Machine-learning estimates, not calculations

{"formula": "Fd-3m Bi2Ru2O7(110) on Pm-3m RuAl(110)", "xc": "ML-predicted r²SCAN+rVV10", "work of separation [J m-2]": 2.77}
{"formula": "trinickel phosphide (101) (I-4) grown on thorium diselenide (001) (Pnma)", "xc": "ML-predicted r²SCAN+rVV10", "remark": "this method failed a lab check: work of separation", "work of separation [J m-2]": 1.58}
{"formula": "zirconium(0001) coating on aluminum fluoride (01−12) (rhombohedral trifluoride structure)", "xc": "ML-predicted r²SCAN+rVV10", "remark": "this method failed a lab check: a work of adhesion's change between two substrates", "work of separation [J m-2]": 1.17}
{"formula": "indium bismuthide (001) (P4/nmm) grown on cadmium sulfide (10-10) (P6₃mc)", "xc": "ML-predicted r²SCAN+rVV10", "remark": "this method failed a lab check: work of separation", "work of separation [J m-2]": 0.33}
{"formula": "Fm-3m Au(110) on R-3m B6P(10-11)", "xc": "ML-predicted r²SCAN+rVV10", "remark": "this method failed a lab check: work of separation", "work of separation [J m-2]": 3.75}
{"formula": "TaRu(111) (P4/mmm) grown on barium zirconate (100) (Pm-3m)", "xc": "ML-predicted r²SCAN+rVV10", "remark": "this method failed a lab check: work of separation", "work of separation [J m-2]": 2.55}
{"formula": "P6/mmm NbAu2(10-10) on Cmmm Nb5B6(010)", "xc": "ML-predicted r²SCAN+rVV10", "work of separation [J m-2]": 4.57}
{"formula": "TaRu(111) (P4/mmm) grown on iridium oxide (110) (P4₂/mnm)", "xc": "ML-predicted r²SCAN+rVV10", "work of separation [J m-2]": 4.52}